Surrogate-model predictions

BaZrO3(100) with an Ir4Si5(001) overlayer | ML-r²SCAN+rVV10 (remark: this method failed a lab check: work of separation) | interface separation energy 2 J/m²